Machine-learning estimates for materials that may not exist

With ML-r2SCAN+rVV10, we obtain for non-crystalline Si20.9Al16.2Ba5.5O28.7N28.7 (remark: a learned potential made the glass) a Young's modulus (Y) of 134 GPa.
With ML-DFT-r2SCAN, we obtain for amorphous iron-boron-phosphorus (66 at.% Fe, 20 at.% B and 14 at.% P) (remark: a learned potential made the glass; the modulus is about 15% above a fully relaxed glass's) a Young's modulus (Y) of 175 GPa.
With ML-r2SCAN+rVV10, we obtain for amorphous Ge38Si30Te32 (remark: a learned potential made the glass) a Young's modulus (Y) of 49.5 GPa.
Calculations on non-crystalline Hf31.4Al11.6O10.3N46.7 with ML-r2SCAN+rVV10 (remark: a learned potential made the glass) yield a Young's modulus (Y) of 177 GPa.
With ML-r2SCAN+rVV10, we obtain for amorphous Ga97Ti3 at 2.257 g/cm³ (remark: a learned potential made the glass) a Young's modulus (Y) of 79 GPa.
Calculations on non-crystalline germanium-tellurium-selenium (11 at.% Ge, 44 at.% Te and 45 at.% Se) with ML-r2SCAN+rVV10 (remark: a learned potential made the glass) yield a Young's modulus (Y) of 16.5 GPa.
Calculations on non-crystalline B-Ti-Si-Zr-O (cation ratio B:Ti:Si:Zr = 39:31:16:14) with ML-r2SCAN+rVV10 (remark: a learned potential made the glass) yield a Young's modulus (Y) of 72 GPa.
Calculations on amorphous Bi44Nb29Ge24Al3 oxide with ML-r2SCAN+rVV10 (remark: a learned potential made the glass) yield a Young's modulus (Y) of 58 GPa.
With ML-r2SCAN+rVV10, we obtain for non-crystalline silicon-tellurium-selenium (19 at.% Si, 8 at.% Te and 73 at.% Se) (remark: a learned potential made the glass) a Young's modulus (Y) of 12.3 GPa.
Calculations on non-crystalline tungsten-carbon (44 at.% W and 56 at.% C, density 2.208 g/cm³) with ML-r2SCAN+rVV10 (remark: a learned potential made the glass) yield a Young's modulus (Y) of 259 GPa.
Calculations on non-crystalline manganese-boron (41 at.% Mn and 59 at.% B, density 2.351 g/cm³) with ML-r2SCAN+rVV10 (remark: a learned potential made the glass) yield a Young's modulus (Y) of 276 GPa.
With ML-r2SCAN+rVV10, we obtain for non-crystalline Zr-Al-Si-Ba-O (cation ratio Zr:Al:Si:Ba = 44:34:15:7) (remark: a learned potential made the glass) a Young's modulus (Y) of 113 GPa.
With ML-DFT-r2SCAN, we obtain for amorphous B44Fe33P23 (remark: a learned potential made the glass; the modulus is about 15% above a fully relaxed glass's) a Young's modulus (Y) of 185 GPa.
Calculations on amorphous Nb71Zr29 oxynitride with 50% N with ML-r2SCAN+rVV10 (remark: a learned potential made the glass) yield a Young's modulus (Y) of 137 GPa.
Calculations on amorphous As10Se63Te27 with ML-r2SCAN+rVV10 (remark: a learned potential made the glass) yield a Young's modulus (Y) of 15.1 GPa.
Calculations on amorphous Ge83H17 at 2.321 g/cm³ with ML-r2SCAN+rVV10 (remark: a learned potential made the glass) yield a Young's modulus (Y) of 93 GPa.